According to ML-DFT-r2SCAN, Sr2Mg2Ta3Si4N13 (F-43m) has an E_form of -1.23 eV atom⁻¹. According to ML-r²SCAN+rVV10, HfHBr3 (Ima2, No. 46) has an E_form of -1.30 eV atom⁻¹. According to ML-r²SCAN+U, RaSrCu2O4 (P42/nnm) has an E_form of -1.85 eV atom⁻¹. According to ML-DFT-r2SCAN, InGe3N5 (Pna21, No. 33) has an E_form of -0.08 eV atom⁻¹. According to ML-DFT-r2SCAN, Sr3La2Ho2O9 (P-3, No. 147) has an E_form of -3.46 eV atom⁻¹. At the ML-DFT-r2SCAN level, NaClO2 (P21/c, No. 14) shows an E_form of -0.69 eV atom⁻¹. At the ML-r²SCAN+U level, NaLa4Nb6Cr2Ag3O29 (C2/m, No. 12) shows an E_form of -2.69 eV atom⁻¹. At the ML-DFT-r2SCAN level, K3Ba3Mo10O24 (Amm2) shows an E_form of -2.35 eV atom⁻¹. At the ML-DFT-r2SCAN level, Au6Ga (R-3, No. 148) shows an E_form of -0.02 eV atom⁻¹. At the ML-r²SCAN+rVV10 level, CaY4Si3O13 (P63) shows an E_form of -3.61 eV atom⁻¹. According to ML-DFT-r2SCAN, SnHf3As2 (P63/mmc, No. 194) has an E_form of -0.86 eV atom⁻¹. At the ML-DFT-r2SCAN level, BiHf15N20 (Cm, No. 8) shows an E_form of -1.73 eV atom⁻¹.